Predictions of a model fitted to DFT

When amorphous SiO2/HfO2 with an oxide layer of 50% Ta and 50% W, at 10.9×10¹⁴ cations/cm² is calculated with ML-r2SCAN meta-GGA (remark: a learned potential made the glass; this method failed a lab check; the HfO2 is largely crystalline), the threshold shift is -0.231 V. We ran ML-HSE06 hybrid DFT on amorphous S-As-Si (34 at.% As and 6 at.% Si, balance S) (remark: a learned potential made the glass) and found that its predicted gap without tail states is 2.83 eV. When Ga4MnIr5 [P4/mmm] is calculated with ML-r2SCAN meta-GGA, the formation energy is -0.44 eV/atom. When the (001) surface plane of Sr$_{2}$O$_{2}$F$_{2}$ [No. 12] is calculated with ML-r2SCAN meta-GGA, the ionization energy is 5.02 eV. When a Zn-for-Ga substitution ($\mathrm{Zn_{Ga}}$) in ordered In$_{0.875}$Ga$_{0.125}$P [No. 216] is calculated with ML-r2SCAN+rVV10 with HSE06 band edges (remark: further charges may be stable), the transition level above valence band (0/-1) is 0.02 eV. We ran ML-r2SCAN with HSE06's shift on amorphous Sc81Ca19 oxide (remark: a learned potential made the glass; this method failed a lab check) and found that its predicted Tauc gap is 5.36 eV. When S vacancy in LiFeSeS [Pna21] is calculated with ML-HSE06 hybrid DFT (remark: further charges may be stable), the transition level above valence band (+1/0) is 0.93 eV. We ran ML-r2SCAN meta-GGA on an amorphous SiO$_{2}$/HfO$_{2}$ stack with an oxide layer whose cations are 75% actinium and 25% lithium (remark: a learned potential made the glass; this method failed a lab check; the HfO2 is largely crystalline) and found that its threshold shift is -0.701 V.